At the ML-r²SCAN level, Ti3Ge in Pm-3m, No. 221 shows an orientation-averaged linear expansion coefficient α(300 K) of 9 10⁻⁶/K.
According to ML-r²SCAN, RuAu in P213, No. 198 has an orientation-averaged linear expansion coefficient α(300 K) of 12 10⁻⁶/K.
At the ML-r2SCAN, quasi-harmonic to first order level, Sc4Al3SiNi6PtW in Pm, No. 6 shows an α_V/3 at room temperature (r2SCAN) of 10 10⁻⁶/K.
At the ML-r2SCAN, quasi-harmonic to first order level, ZnGa2 in Cmmm, No. 65 shows an α_V/3 at room temperature (r2SCAN) of 25 10⁻⁶/K.
At the ML-r2SCAN+U level, cobalt metagermanate (CoGeO3) in R-3c, No. 167 shows an orientation-averaged linear expansion coefficient α(300 K) of 7 10⁻⁶/K.
According to ML-r2SCAN, quasi-harmonic to first order, Ti2NiBe in P4/nmm, No. 129 has an α_V/3 at room temperature (r2SCAN) of 9 10⁻⁶/K.
At the ML-r²SCAN level, MgZrSi4Ir2Pt2 in P4/mmm, No. 123 shows an orientation-averaged linear expansion coefficient α(300 K) of 9 10⁻⁶/K.
At the ML-r²SCAN level, VBi3RuO9 in C2 shows an orientation-averaged linear expansion coefficient α(300 K) of 9 10⁻⁶/K.
According to ML-r2SCAN, quasi-harmonic to first order, La15Mn6Si11Ge in Imma, No. 74 has an α_V/3 at room temperature (r2SCAN) of 11 10⁻⁶/K.
According to ML-r2SCAN, quasi-harmonic to first order, WAg2 in Immm, No. 71 has an α_V/3 at room temperature (r2SCAN) of 13 10⁻⁶/K.
According to ML-r2SCAN, quasi-harmonic to first order, Zr3Ru2Au in P4/mmm, No. 123 has an α_V/3 at room temperature (r2SCAN) of 8 10⁻⁶/K.
According to ML-r2SCAN, quasi-harmonic to first order, Ba2IrGa7 in P-4m2 has an α_V/3 at room temperature (r2SCAN) of 16 10⁻⁶/K.
At the ML-r²SCAN level, Y3Pt2 in P42/mnm, No. 136 shows an orientation-averaged linear expansion coefficient α(300 K) of 11 10⁻⁶/K.
According to ML-r2SCAN, quasi-harmonic to first order, ScSnNbO6 in Cmmm, No. 65 has an α_V/3 at room temperature (r2SCAN) of 4 10⁻⁶/K.
At the ML-r2SCAN, quasi-harmonic to first order level, Hf2MoCu in P4/mmm, No. 123 shows an α_V/3 at room temperature (r2SCAN) of 8 10⁻⁶/K.
According to ML-r2SCAN+rVV10, quasi-harmonic to first order, MgGeO2 in Pm, No. 6 has an α_V/3 at room temperature (r2SCAN) of 8 10⁻⁶/K.